Compound & Functional & Remark & Result \\
\hline
amorphous Sr64Sb36 oxynitride with 24% N & ML-r²SCAN & a learned potential made the glass & predicted energy gap including band tails 2.3 eV \\
Se$_{67}$Ga$_{24}$Si$_9$ glass & ML-HSE & a learned potential made the glass & predicted band gap excluding tail states 2.3 eV \\
As$_{46}$Ge$_{25}$Te$_{19}$Se$_{10}$ glass & ML-HSE & a learned potential made the glass & predicted band gap excluding tail states 1.5 eV \\
Te$_{44}$Ge$_{39}$Se$_{10}$Ga$_7$ glass & ML-HSE & a learned potential made the glass & predicted band gap excluding tail states 1.4 eV \\
amorphous Si51La32Y17 oxide & ML-r²SCAN & a learned potential made the glass & predicted energy gap including band tails 4.6 eV \\
amorphous Al46Si36Mg14Ta4 oxide & ML-r²SCAN & a learned potential made the glass & predicted energy gap including band tails 4.3 eV \\
Te$_{41}$Se$_{40}$Sb$_{13}$Si$_6$ glass & ML-HSE & a learned potential made the glass & predicted band gap excluding tail states 1.5 eV \\
S$_{65}$Si$_{21}$As$_{14}$ glass & ML-HSE & a learned potential made the glass & predicted band gap excluding tail states 3.4 eV \\
S$_{59}$Se$_{21}$Ge$_{20}$ glass & ML-r²SCAN+D3 & a learned potential made the glass & predicted band gap excluding tail states 2.2 eV \\
Si$_{70}$W$_{17}$Se$_{13}$ glass & ML-r²SCAN+D3 & a learned potential made the glass & predicted band gap excluding tail states 1.9 eV \\
S$_{83}$Si$_{15}$Ga$_2$ glass & ML-HSE & a learned potential made the glass & predicted band gap excluding tail states 3.3 eV \\
AlO$_{0.75}$N$_{0.5}$ glass & ML-r²SCAN & a learned potential made the glass & predicted energy gap including band tails 2.9 eV \\
amorphous Ge16Si7Se46Te31 & ML-HSE & a learned potential made the glass & predicted band gap excluding tail states 1.9 eV \\
SiO$_2$-Al$_2$O$_3$-TiO$_2$ glass (molar ratio 82:12.4:5.6) & ML-HSE & a learned potential made the glass & predicted energy gap including band tails 4.8 eV \\
Se$_{63}$Sb$_{25}$Si$_{12}$ glass & ML-r²SCAN+D3 & a learned potential made the glass & predicted band gap excluding tail states 1.8 eV \\
Se$_{70}$Ga$_{22}$As$_8$ glass & ML-r²SCAN+D3 & a learned potential made the glass & predicted band gap excluding tail states 1.4 eV \\
Si$_{0.85}$Ti$_{0.15}$O$_{1.41}$N$_{0.4}$ glass & ML-HSE & a learned potential made the glass & predicted energy gap including band tails 3.3 eV \\
MgO-SiO$_2$-TiO$_2$ glass (molar ratio 55:25:20) & ML-r²SCAN & a learned potential made the glass & predicted energy gap including band tails 3.4 eV \\
Si$_{0.89}$Ta$_{0.06}$Al$_{0.05}$O$_{1.41}$N$_{0.4}$ glass & ML-r²SCAN & a learned potential made the glass & predicted energy gap including band tails 2.9 eV \\
As$_{48}$Se$_{38}$Ge$_{14}$ glass & ML-r²SCAN+D3 & a learned potential made the glass & predicted band gap excluding tail states 1.5 eV \\
amorphous Ge86Ta14 oxide & ML-r²SCAN & a learned potential made the glass & predicted energy gap including band tails 3.9 eV \\
Si$_{0.49}$Al$_{0.31}$Ti$_{0.1}$Sr$_{0.1}$O$_{1.18}$N$_{0.37}$ glass & ML-HSE & a learned potential made the glass & predicted energy gap including band tails 3.6 eV \\
amorphous Ge18Te51Se31 & ML-r²SCAN+D3 & a learned potential made the glass & predicted band gap excluding tail states 1.2 eV \\
Si$_{0.58}$Sr$_{0.25}$Sc$_{0.12}$La$_{0.05}$O$_{1.34}$N$_{0.22}$ glass & ML-HSE & a learned potential made the glass & predicted energy gap including band tails 4.7 eV \\
Se$_{41}$Ge$_{37}$Si$_{22}$ glass & ML-r²SCAN+D3 & a learned potential made the glass & predicted band gap excluding tail states 1.4 eV \\
SrO-SiO$_2$ glass (molar ratio 58:42) & ML-r²SCAN & a learned potential made the glass & predicted energy gap including band tails 4.1 eV \\
Si$_{0.57}$Ta$_{0.43}$O$_{1.25}$N$_{0.64}$ glass & ML-HSE & a learned potential made the glass & predicted energy gap including band tails 3.3 eV \\
amorphous As27Si5Se68 & ML-r²SCAN+D3 & a learned potential made the glass & predicted band gap excluding tail states 1.7 eV \\
Si$_{0.94}$Y$_{0.06}$O$_{1.83}$N$_{0.1}$ glass & ML-HSE & a learned potential made the glass & predicted energy gap including band tails 5.4 eV \\
SiO$_2$-Y$_2$O$_3$ glass (molar ratio 88.3:11.7) & ML-r²SCAN & a learned potential made the glass & predicted energy gap including band tails 4.8 eV \\
S$_{58}$Sb$_{22}$Si$_{20}$ glass & ML-HSE & a learned potential made the glass & predicted band gap excluding tail states 2.6 eV \\
amorphous La66As34 oxide & ML-r²SCAN & a learned potential made the glass & predicted energy gap including band tails 3.9 eV \\